# Neural-network predictions for real and hypothetical materials

Li₃FeLu₂O₆ [#2] by ML-r²SCAN+U → Curie–Weiss temperature -9 K